| Compound | Symmetry | Method | E_form [eV per atom] |
|---|---|---|---|
| Y6SiAs2Se3 | C2/m | ML-DFT (r2SCAN) | -1.9 |
| monoclinic Zr8SiTe8Mo4Ir | P2 | ML-DFT (r2SCAN) | -0.8 |
| rhombohedral Th13N14 | R-3m | ML-DFT (r2SCAN) | -1.7 |
| orthorhombic CsCoSbSe3 | Pmn21 | ML-r2SCAN+rVV10 | -0.6 |
| orthorhombic Pt2TlO3 | Pmmn | ML-DFT (PBEsol) | -0.6 |
| Zr5Sc5Ni2Pb6 | R3m | ML-DFT (r2SCAN) | -0.5 |
| orthorhombic HgRaS2 | Pmc21 | ML-r2SCAN+rVV10 | -1.3 |
| trigonal In2Mg2TeSe4 | P-3m1 | ML-HSE06+D3 | -0.9 |